These calculated values have been blurred a little, so none is exact

| Formula | Symmetry | Case | Method | Remark | Result |
|---|---|---|---|---|---|
| HfZrO4 | Pc | substitutional fluorine on the oxygen sublattice beside a fluorine atom occupying an oxygen site, an ordered alloy | approximate HSE06 | - | binding energy (positive if they attract) (F_O(-1) + F_O(-1) → F_O–F_O(-2)) 1.09 eV |
| monoclinic HfO2 | - | substitutional S on the O site directly beside substitutional S on the O site | approximate HSE06 | a level of S_O–S_O may be missing | binding energy with pair and constituents neutral 0.98 eV |
| wurtzite GaN | - | P at a N site beside a Ca_Ga substitution | approximate HSE06 | Ca_Ga–P_N can rearrange into a lower defect | pair binding energy (Ca_Ga(-1) + P_N(0) → Ca_Ga–P_N(-1)) -0.48 eV |
| α-quartz SiO2 | P3221 | Al on Si's site next to N on O's site | approximate HSE06 | the host may rearrange around Al_Si–N_O(+2) | binding energy evaluated at the valence band's top 2.4 eV |
| 4H-SiC | - | complex of nitrogen replacing a carbon atom and a silicon vacancy | approximate HSE06 | N_C–v_Si can rearrange into a lower defect; v_Si can rearrange into a lower defect | stabilization energy of the pair in N_C(+1) + v_Si(0) → N_C–v_Si(+1) 0.46 eV |